ML estimates for materials that may not exist (not simulated directly).

## K2Na4SbAsO8(10-2) surface (P21/m)
ML-r2SCAN meta-GGA results
ionization potential: 3.9 eV

## Na2AlBO4(100) surface (F-43m)
ML-r2SCAN meta-GGA results
ionization potential: 4.7 eV

## TePtS2 (I4122), (112) surface
ML-r2SCAN meta-GGA results
ionization potential: 5.3 eV

## Gd4CoTi3O12(1-12) surface (P-1)
ML-r2SCAN meta-GGA results
ionization potential: 3.3 eV

## Na4Pa3UN8(01-12) surface (R-3m)
ML-r2SCAN meta-GGA results
ionization potential: 2.4 eV

## P2WO6(11-23) surface (P-31m)
ML-r2SCAN+U+rVV10 results
ionization potential: 5.7 eV

## BaGa2Te4(012) surface (P2/m)
ML-r2SCAN+rVV10 results
ionization potential: 5.3 eV

## spinel cadmium orthogermanate(100) surface
ML-r2SCAN+rVV10 results
ionization potential: 6.9 eV